compound; space group; method; long-wavelength refractive index
LuCr2VO6; R3, No. 146; ML-r2SCAN+U shifted to the HSE06 gap; 2.2